Estimates for ideal, clean interfaces

1. tetragonal Cr5B3(001)/tetragonal zirconium dihydride (101) interface: estimated r²SCAN+rVV10 W_sep 3.75 J/m2
2. tetragonal barium trisulfide (100)/trigonal MgO2H2(0001) interface: estimated r²SCAN+rVV10 W_sep 0.24 J/m2
3. hexagonal titanium(10-11)/hexagonal ZrNi3(10-10) interface: estimated r²SCAN+rVV10 W_sep 5.04 J/m2
4. tetragonal Ti5Te4(110)/tetragonal NbPd3(101) interface: estimated r²SCAN+rVV10 W_sep 2.2 J/m2
5. cubic hafnium carbide (100)/tetragonal digallium pentatelluride (100) interface: estimated r²SCAN+rVV10 (remark: this method failed a lab check: work of separation) W_sep 0.6 J/m2
6. trigonal Ti6O(0001)/cubic KHgF3(110) interface: estimated r²SCAN+rVV10 (remark: this method failed a lab check: work of separation) W_sep 4.82 J/m2
7. Pm-3m ScAl3(111) on P42/ncm AuI(001): estimated r²SCAN+rVV10 (remark: this method failed a lab check: work of separation) W_sep 0.41 J/m2
8. wurtz-stannite copper zinc silicon sulfide (010)/wurtz-stannite Cu2CdSiS4(010) interface: estimated r²SCAN+rVV10 W_sep 0.81 J/m2
9. orthorhombic ZrPtGe(001)/hexagonal vanadium diboride (10-11) interface: estimated r²SCAN+rVV10 W_sep 3.04 J/m2
10. MAX-phase Zr2InN(0001)/hexagonal molybdenum mononitride (11-20) interface: estimated r²SCAN+rVV10 W_sep 4.51 J/m2
11. columbite magnesium niobate (010)/fluorite calcium fluoride (111) interface: estimated r²SCAN+rVV10 W_sep 0.79 J/m2
12. monoclinic Ir4Si5(001)/cubic titanium nitride (100) interface: estimated r²SCAN+rVV10 W_sep 2.13 J/m2
13. tetragonal tin(100)/orthorhombic sodium pentasulfide (110) interface: estimated r²SCAN+rVV10 (remark: this method failed a lab check: work of separation) W_sep 0.4 J/m2
14. CuAu(101) deposited on zinc blende-structured boron nitride (110): estimated r²SCAN+rVV10 (remark: this method failed its lab check) W_sep 1.01 J/m2
15. cubic TmAu(100)/cubic Nb3Pt(110) interface: estimated r²SCAN+rVV10 W_sep 3.84 J/m2
16. P63/mmc Ru(0001) on R-3c GaF3(01-12): estimated r²SCAN+rVV10 (remark: this method failed a lab check: work of separation) W_sep 0.75 J/m2
17. cerium(001) deposited on polar orthorhombic hafnia-structured zirconia(210): estimated r²SCAN+rVV10 (remark: this method failed a lab check: a work of adhesion's change between two substrates) W_sep 1.95 J/m2
18. monoclinic niobium diantimonide (001)/cubic yttrium dodecaboride (100) interface: estimated r²SCAN+rVV10 W_sep 3.5 J/m2
19. tetragonal hafnium oxide (001)/tetragonal Na2HgO2(001) interface: estimated r²SCAN+rVV10 W_sep 0.38 J/m2
20. β-Zr2N2S(0001)/rhombohedral Ca2Pt3O8(0001) interface: estimated r²SCAN+rVV10 W_sep 0.64 J/m2
21. β′-TaRu(101)/hexagonal Ti3Se4(10-10) interface: estimated r²SCAN+rVV10 W_sep 1.81 J/m2
22. P63/mmc Nb2AlC(0001) on I4/mmm NbPd3(112): estimated r²SCAN+rVV10 W_sep 4.59 J/m2
23. P42/mnm RuO2(100) on P42/mnm IrO2(101): estimated r²SCAN+rVV10 W_sep 3.07 J/m2
24. B2 TbMg(110)/hexagonal SrPd5(0001) interface: estimated r²SCAN+rVV10 W_sep 3.83 J/m2